formula & symmetry & functional & result \\
\hline
AlPd$_{3}$Y$_{2}$ & P-3m1, #164 & ML-DFT (r2SCAN) & avg. Im ε$_{inter}$ for λ from 800 to 2500 nm 39.9 \\
ZnNi$_{2}$La$_{4}$As$_{4}$ & C2/m, #12 & ML-DFT (r2SCAN) & 33 component of the elastic stiffness tensor in Voigt notation 134 GPa \\
La$_{12}$ZnCu$_{6}$Si$_{2}$W$_{3}$ & P-3m1, #164 & ML-DFT (r2SCAN) & reflectivity at the dip 50.5 % \\
Cs$_{3}$TeSe & P-3, #147 & ML-r2SCAN+rVV10 & cohesive energy (E$_{coh}$) 2.66 eV/atom \\